Sn vacancy in Tl2SnTe2C (space group Cmc21) was studied in ML-DFT-HSE06 (remark: further charges may be stable), where its (-1/0) defect level above the top of the valence band equals 0.16 eV.

Within ML-r²SCAN with HSE06 band edges, N at the O position (N_O) in LiCuO (space group No. 139) (remark: further charges may be stable) is found to have a (-1/0) defect level above the top of the valence band of 1.00 eV.

Al at the Ge position (Al_Ge) in Ge₅Si₁₁ (space group No. 1) was studied in ML-DFT-HSE06 (remark: further charges may be stable), where its (-1/0) defect level above the top of the valence band equals 0.02 eV.

N at the S position (N_S) in La₃BeTiS₇ (space group No. 173) was studied in ML-r²SCAN+rVV10 with HSE06 band edges (remark: further charges may be stable), where its (-1/0) defect level above the top of the valence band equals 0.26 eV.

C at the Sb position (C_Sb) in CaTaSbO₆ (space group No. 163) was studied in ML-r²SCAN with HSE06 band edges (remark: further charges may be stable), where its (-1/0) defect level above the top of the valence band equals 1.94 eV.

Within ML-r²SCAN with HSE06 band edges, Fe on Ir's site in CsIrPbH6 (space group P3m1) (remark: further charges may be stable) is found to have a (-1/0) defect level above the top of the valence band of 1.88 eV.

Antisite Li on the Ga sublattice (Li_Ga) in LiGaGeS₄ (space group No. 82) was studied in ML-DFT-HSE06 (remark: further charges may be stable), where its (-1/0) defect level above the top of the valence band equals 1.07 eV.

Within ML-DFT-HSE06, Al on Si's site in Zn2CdSiTe2Se2 (space group Fmm2) (remark: further charges may be stable) is found to have a (-1/0) defect level above the top of the valence band of 0.10 eV.

Within ML-DFT-HSE06, Mg on Ga's site in Ga4SbAs3 (space group P-43m) (remark: further charges may be stable) is found to have a (-1/0) defect level above the top of the valence band of 0.03 eV.

Li at the Zn position (Li_Zn) in Zn₂Si₂SbP₃ (space group No. 160) was studied in ML-DD-RSH-CAM (remark: further charges may be stable), where its (-1/0) defect level above the top of the valence band equals 0.04 eV.

Within ML-r²SCAN+rVV10 with HSE06 band edges, N on Te's site in MgCd2ZnTe4 (space group I-4) (remark: further charges may be stable) is found to have a (-1/0) defect level above the top of the valence band of 0.09 eV.

Nb at the Cd position (Nb_Cd) in MgZn₃Cd₄Te₈ (space group No. 1) was studied in ML-DFT-HSE06 (remark: further charges may be stable), where its (-1/0) defect level above the top of the valence band equals 2.00 eV.

Within ML-DD-RSH-CAM, an O vacancy defect (Vac_O) in Fe₈PdGa₇Te₈O₄₈ (space group No. 5) (remark: further charges may be stable) is found to have a (-1/0) defect level above the top of the valence band of 2.87 eV.

Within ML-r²SCAN with HSE06 band edges, a P interstitial (Pᵢ) in CsGaP₂ (space group No. 4) (remark: further charges may be stable) is found to have a (-1/0) defect level above the top of the valence band of 0.94 eV.

As at the Se position (As_Se) in RhPSe (space group No. 198) was studied in ML-DFT-HSE06 (remark: further charges may be stable), where its (-1/0) defect level above the top of the valence band equals 0.00 eV.

Ga at the Ge position (Ga_Ge) in Ca₃Ge₄ (space group No. 176) was studied in ML-r²SCAN with HSE06 band edges (remark: further charges may be stable), where its (-1/0) defect level above the top of the valence band equals 0.30 eV.

Na on Ba's site in Ba3P2Se8 (space group P21/c) was studied in ML-r²SCAN+rVV10 with HSE06 band edges (remark: further charges may be stable), where its (-1/0) defect level above the top of the valence band equals 0.35 eV.

Within ML-r²SCAN+rVV10 with HSE06 band edges, K at the Sm position (K_Sm) in SmBiS₃ (space group No. 11) (remark: further charges may be stable; 4f levels left out) is found to have a (-1/0) defect level above the top of the valence band of 0.23 eV.

Within ML-DFT-HSE06, interstitial H in La2W2O9 (space group P-1) (remark: further charges may be stable) is found to have a (-1/0) defect level above the top of the valence band of 4.24 eV.

Cl on O's site in Al2SiO5 (space group Pnma) was studied in ML-r²SCAN with HSE06 band edges (remark: further charges may be stable), where its (-1/0) defect level above the top of the valence band equals 5.64 eV.

Within ML-r²SCAN with HSE06 band edges, Mg on Ca's site in Ba9Ra6Ca5O20 (space group Cmmm) (remark: further charges may be stable) is found to have a (-1/0) defect level above the top of the valence band of 3.52 eV.

Within ML-DD-RSH-CAM, H in an interstitial position (Hᵢ) in Lu₂Zr₄O₁₁ (space group No. 8) (remark: further charges may be stable) is found to have a (-1/0) defect level above the top of the valence band of 4.89 eV.

Within ML-r²SCAN+rVV10 with HSE06 band edges, an O vacancy defect (Vac_O) in NaCu₃SnGe₃O₆ (space group No. 166) (remark: further charges may be stable) is found to have a (-1/0) defect level above the top of the valence band of 1.50 eV.

Li on Hg's site in Ag2HgSiS4 (space group Pmn21) was studied in ML-DFT-HSE06 (remark: further charges may be stable), where its (-1/0) defect level above the top of the valence band equals 0.05 eV.

Within ML-r²SCAN with HSE06 band edges, antisite Ni on the O sublattice (Ni_O) in Ni₂Mn₃O₈ (space group No. 12) (remark: further charges may be stable) is found to have a (-1/0) defect level above the top of the valence band of 2.21 eV.

Au at the Hg position (Au_Hg) in Ag₂HgSnS₄ (space group No. 31) was studied in ML-DFT-HSE06 (remark: further charges may be stable), where its (-1/0) defect level above the top of the valence band equals 0.40 eV.

Antisite La on the Nb sublattice (La_Nb) in Sr₂LaNbO₆ (space group No. 12) was studied in ML-DFT-HSE06 (remark: further charges may be stable), where its (-1/0) defect level above the top of the valence band equals 0.99 eV.

F on O's site in ScTaO4 (space group P2/c) was studied in ML-DFT-HSE06 (remark: further charges may be stable), where its (-1/0) defect level above the top of the valence band equals 5.17 eV.

Within ML-DFT-HSE06, Al at the H position (Al_H) in C₈H₉BrN₂O (space group No. 4) (remark: further charges may be stable) is found to have a (-1/0) defect level above the top of the valence band of 3.28 eV.

N at the S position (N_S) in CuHg₂InS₄ (space group No. 31) was studied in ML-DFT-HSE06 (remark: further charges may be stable), where its (-1/0) defect level above the top of the valence band equals 0.17 eV.

Within ML-DFT-HSE06, V on Al's site in AgAlGeS4 (space group I-4) (remark: further charges may be stable) is found to have a (-1/0) defect level above the top of the valence band of 2.45 eV.

Li at the Hg position (Li_Hg) in Cu₆Hg₃As₄S₁₂ (space group No. 146) was studied in ML-DFT-HSE06 (remark: further charges may be stable), where its (-1/0) defect level above the top of the valence band equals 0.05 eV.